ML estimates for materials that may not exist (not simulated directly)

a-La-Sc-Si-O-N (cation ratio La:Sc:Si = 43:32:25, N/(N+O) = 0.31) / ML-r²SCAN (remark: a learned potential made the glass) / formation energy -2.81 eV/atom
Y3GaO6 (Cmc21), (110) surface, from the bulk band edges / ML-r²SCAN / ionization potential 5.64 eV